The following values are all machine-learning estimates of the named functional's results, rather than calculations or measurements. Some random noise has been added.

The ML-predicted HSE06 value of the pair binding energy for neutral defects (positive = bound) for a nearest-neighbor V(Sn)–Ta(Sn) pair in α-tin(II) oxide is about 1.4 eV.
The short answer is that the ML-predicted HSE06 interstitial trapping energy (energy before capture minus energy after, neutral charge states throughout) for the complex formed when an extra Pt atom between lattice sites joins a vacancy decorated with three C on adjacent substitutional sites in α-Ge is 3.03 eV.
The ML-predicted r²SCAN+rVV10 result for the relaxed interfacial work of separation of Ag(001) bonded to SrMoO₃(110) with H at an areal density of 3.8 nm^-2 in between (remark: this method has passed no lab check, and failed one on pairs that react) is about 0.84 J m-2.
With the ML-predicted r2SCAN functional, the dopant segregation energy (best interface site relative to the semiconductor interior, negative if the interface is preferred) for the Hf₂Ga₃/Si(110) interface with interstitial Li (remark: an idealized interface) works out to -1.2 eV.
Evaluating the segregation energy per dopant atom for interstitial Cr at the buried interface of amorphous Ti₀.₈B₀.₂O₁.₆₃N₀.₁₈-covered SiGe(100) (remark: an idealized interface; a learned potential made the glass) with ML-predicted r2SCAN gives -0.46 eV.
Applied to the Li interstitial at the boundary between Si(111) and a film of Rh₂Sn (remark: an idealized interface), ML-predicted r2SCAN gives the segregation energy (energy change on moving the dopant from inside the semiconductor to its most stable interface site) as -1.1 eV.
Estimated segregation energy (energy change on moving the dopant from inside the semiconductor to its most stable interface site) for Zr at an interstitial site placed at the HfRu-on-Si(100) interface (remark: an idealized interface) (ML-predicted r2SCAN): -2.0 eV.
Within ML-predicted HSE06, the complex binding energy (isolated defects minus complex) for neutral pair from neutral constituents for the tungsten–tantalum complex (W$_{Ge}$–Ta$_{i}$) in diamond-cubic Ge (Fd-3m) comes to about 2.2 eV.
